# Estimates from a network trained on simulations for known or invented materials (not simulated directly)

AgPH₂S₂ in C2/m was studied in ML-r²SCAN+rVV10 shifted to the HSE06 gap, where its direct absorption onset at α = 10 μm⁻¹ equals 4.07 eV.
Within ML-r²SCAN+rVV10 shifted to the HSE06 gap, Cs₅K₃Cl₈ in I4/mcm is found to have a direct absorption onset at α = 10 μm⁻¹ of 7.01 eV.
Within ML-r²SCAN shifted to the HSE06 gap, SrCa₂WS₆ in P2₁/c is found to have a direct absorption onset at α = 10 μm⁻¹ of 2.05 eV.
C6H6N4O2 in P21/c was studied in ML-r²SCAN+rVV10 shifted to the HSE06 gap, where its direct absorption onset at α = 10 μm⁻¹ equals 3.84 eV.
C₄H₁₂N₄Se₇Zn in P1̄ was studied in ML-r²SCAN+rVV10 shifted to the HSE06 gap, where its direct absorption onset at α = 10 μm⁻¹ equals 2.65 eV.
Sb₂SeO₈ in C2/m was studied in ML-r²SCAN shifted to the HSE06 gap, where its direct absorption onset at α = 10 μm⁻¹ equals 4.37 eV.
CsC₂As₂I₃ in I2₁2₁2₁ was studied in ML-r²SCAN+rVV10 shifted to the HSE06 gap, where its direct absorption onset at α = 10 μm⁻¹ equals 3.29 eV.
Within ML-r²SCAN shifted to the HSE06 gap + spin-orbit coupling, Y3ScRe2O10 in C2/m is found to have a direct absorption onset at α = 10 μm⁻¹ of 2.97 eV.
PbPaCl₆ in I4₁22 was studied in ML-r²SCAN+rVV10 shifted to the HSE06 gap, where its direct absorption onset at α = 10 μm⁻¹ equals 6.09 eV.
CsNa₂TaSe₄ in I4̄2m was studied in ML-r²SCAN+rVV10 shifted to the HSE06 gap, where its direct absorption onset at α = 10 μm⁻¹ equals 3.30 eV.
Within ML-r²SCAN+rVV10 shifted to the HSE06 gap, C₁₄H₈N₆S₂ in P1̄ is found to have a direct absorption onset at α = 10 μm⁻¹ of 3.24 eV.
C4H8VOPS2 in P-1 was studied in ML-r²SCAN+rVV10 shifted to the HSE06 gap, where its direct absorption onset at α = 10 μm⁻¹ equals 3.49 eV.
Gd₄Mn₂Te₃S₆O₁₂ in P4₂/mnm was studied in ML-r²SCAN+U shifted to the HSE06 gap, where its direct absorption onset at α = 10 μm⁻¹ equals 3.35 eV.
Within ML-r²SCAN shifted to the HSE06 gap, Rb2Au3UTe6 in Fmmm is found to have a direct absorption onset at α = 10 μm⁻¹ of 1.57 eV.
CaDyAl₃O₇ in Cmm2 was studied in ML-r²SCAN shifted to the HSE06 gap, where its direct absorption onset at α = 10 μm⁻¹ equals 7.11 eV.
B₃N₃H₃F₃ in R3̄c was studied in ML-r²SCAN+U shifted to the HSE06 gap, where its direct absorption onset at α = 10 μm⁻¹ equals 8.25 eV.
Within ML-r²SCAN+rVV10 shifted to the HSE06 gap, C₂H₈N₆NiS₂ in P2₁/c is found to have a direct absorption onset at α = 10 μm⁻¹ of 4.49 eV.
Ti₂Ni₂AlSb in I4̄2d was studied in ML-r²SCAN shifted to the HSE06 gap, where its direct absorption onset at α = 10 μm⁻¹ equals 1.31 eV.
Within ML-r²SCAN+U+rVV10 shifted to the HSE06 gap, Co2YO6 in P-1 is found to have a direct absorption onset at α = 10 μm⁻¹ of 2.72 eV.
RbLiTlI₃ in P2₁/m was studied in ML-r²SCAN+rVV10 shifted to the HSE06 gap, where its direct absorption onset at α = 10 μm⁻¹ equals 4.52 eV.
Nb₃V₁₁Br₃O₂₅ in Pmn2₁ was studied in ML-r²SCAN+U shifted to the HSE06 gap, where its direct absorption onset at α = 10 μm⁻¹ equals 1.55 eV.
Within ML-r²SCAN shifted to the HSE06 gap, Na2LiCuSe2 in Ibam is found to have a direct absorption onset at α = 10 μm⁻¹ of 3.50 eV.
TlZr₂ClO₈ in C2/m was studied in ML-r²SCAN shifted to the HSE06 gap, where its direct absorption onset at α = 10 μm⁻¹ equals 5.17 eV.
Within ML-r²SCAN+rVV10 shifted to the HSE06 gap, CsSnBr2Cl in I4/mcm is found to have a direct absorption onset at α = 10 μm⁻¹ of 2.27 eV.